A fitted model's guesses:

ErSb (100) on top of Na2Se (110), lattice match 2
functional: ML-r2SCAN+rVV10 with HSE06 band edges
remark: this method failed a lab check; 4f levels left out
Schottky barrier Φn: 0.7 eV

rubidium calcium thorium oxide (Rb2CaThO4) in P-1, triclinic
functional: ML-DFT (r2SCAN)
effective mass (holes): 3 mₑ

rubidium neptunium plutonium oxide (RbNpPuO6) in Imma, orthorhombic
functional: ML-DFT (r2SCAN)
effective mass (holes): 6 mₑ

silver potassium protactinium selenide (Ag2KPaSe4) in P2/m, monoclinic
functional: ML-r2SCAN+rVV10
remark: without LO-TO splitting
highest-frequency Γ mode without LO–TO splitting: 206 cm⁻¹

Al0.1875Ga0.8125As/In0.3125Al0.6875As0.875P0.125 interface on a (001) In0.25Al0.75As substrate
functional: ML-HSE06 + spin-orbit coupling
remark: this method failed a lab check
conduction band offset of In0.3125Al0.6875As0.875P0.125 with respect to Al0.1875Ga0.8125As: 0.3 eV

silver gold selenide (AgAuSe4) in P2/c, monoclinic, V_Ag^{0}, Ag-rich regime
functional: ML-r2SCAN+rVV10
defect formation energy: 0.6 eV

cobalt palladium fluoride (CoPdF6) in R-3, rhombohedral
functional: ML-r2SCAN+U
effective mass (holes): 7 mₑ

ZrPtGe (001)/TbZn (110) interface
functional: ML-r2SCAN+rVV10
remark: this method failed a lab check
work of separation: 3.2 J m-2

tetragonal YSi2 (001)/Ca3Ti2O7 (100) interface, lattice match 2
functional: ML-r2SCAN+rVV10
remark: this method failed a lab check
work of separation: 1.2 J m-2

CuPd(110) on CaTiO3(001) (orthorhombic perovskite structure)
functional: ML-r2SCAN+rVV10
remark: this method failed a lab check
work of separation: 1.1 J m-2

Pt3Ga3Si4 in Im-3m, (110) surface
functional: ML-DFT (r2SCAN)
WF: 4.5 eV

amorphous In33Te31Fe29S7 oxide
functional: ML-DFT (r2SCAN)
remark: a learned potential made the glass
total dielectric constant (electronic + ionic): 15

La4Bi2N2Se in C2/m, monoclinic
functional: ML-r2SCAN+rVV10
E_form: -1.6 eV atom⁻¹

sodium tungsten sulfide (Na2W3S4) in R-3, rhombohedral, (10-17) facet, from the bulk band edges
functional: ML-hybrid DFT (HSE06)
ionization potential (IP): 4.5 eV

Rh-Cu compound Rh5Cu in P4/mmm, tetragonal, (103) facet
functional: ML-DFT (r2SCAN)
WF: 5.0 eV

tantalum niobium silicide (TaNbSi4) in F222, orthorhombic, (021) facet
functional: ML-r2SCAN+rVV10
WF: 4.5 eV

TiVS4 (2L)
functional: ML-r2SCAN+rVV10
remark: this method failed a lab check
work of separation: 0.34 J m-2

CuAu on amorphous SiO2
functional: ML-DFT (r2SCAN)
remark: a learned potential made the glass
work per unit area to separate the interface without relaxation: 0.2 J m-2

K2Ca2AsP(110) in P4mm, tetragonal, from the bulk band edges
functional: ML-hybrid DFT (HSE06)
ionization potential (IP): 3.1 eV

MgSBi in F-43m, cubic
functional: ML-DFT (r2SCAN)
electron-phonon resistivity at 300 K: 38 μΩ·cm

RuP2 (010)/AgAlSe2 (103)
functional: ML-r2SCAN+rVV10 with HSE06 band edges
valence band offset of RuP2 with respect to AgAlSe2: 0.2 eV

Co2PdO4 in Pbam, at 300 K
functional: ML-r2SCAN+U
κ_lat without phonon-isotope scattering: 17 W/mK

Tl in Al at 550 K
functional: ML-DFT (r2SCAN)
free energy of grain boundary segregation: -0.8 eV

amorphous Al0.5B0.5O1.09N0.27/InGaAs2 interface
functional: ML-r2SCAN with hybrid band edges
remark: a learned potential made the glass; this method failed a lab check
conduction band offset of Al0.5B0.5O1.09N0.27 with respect to InGaAs2: 3.9 eV

ScNi2Ga on SiGe(001)
functional: ML-r2SCAN with HSE06 band edges
remark: this method failed a lab check
Schottky barrier Φn: 0.4 eV

Ga (010) coating on SnO2 (101)
functional: ML-r2SCAN+rVV10
remark: this method failed a lab check
work of separation: 1.9 J m-2

Ta-Ga-Al compound Ta2Ga9Al in P4/mmm, tetragonal
functional: ML-DFT (r2SCAN)
predicted Eg: 0.0 eV

Ni2O(CrO4) in C2/m, at 300 K
functional: ML-r2SCAN+U
κ_lat without phonon-isotope scattering: 2.8 W/mK

amorphous Se49Sc43Ta8 oxynitride with 18% N
functional: ML-DFT (r2SCAN)
remark: a learned potential made the glass
predicted bandgap energy with band tails included: 2.7 eV

Rb2BeSiO4 in Pc
functional: ML-DFT (r2SCAN)
κL (avg., isotopically pure, 300 K, r2SCAN-BTE): 1.9 W/mK

RhSiTe in P-3m1, trigonal
functional: ML-r2SCAN+rVV10
B0: 60 GPa

P6222 NbGe2(0001) on R-3m B(10-11), fit 2
functional: ML-r2SCAN+rVV10 with HSE06 band edges
remark: this method failed a lab check
Schottky barrier Φn: 1.6 eV